Estimates from a network trained on simulations for possibly hypothetical materials

Calculations on Nb4TcNiAs3 [I422] with ML-r²SCAN yield a bulk resistivity times mean free path along the axis where the product is largest of 36.2 ×10⁻¹⁶ Ω m². Calculations on CaOs3 [I4/mmm] with ML-r²SCAN yield a bulk resistivity times mean free path along the axis where the product is largest of 63 ×10⁻¹⁶ Ω m².